Machine-learning estimates, not calculations

crystal	functional	remark	work of separation [J/m²]
cubic V3Sb(111) grown on trigonal MgCl2(0001)	ML-predicted r²SCAN+rVV10	this method failed a lab check: work of separation	0.4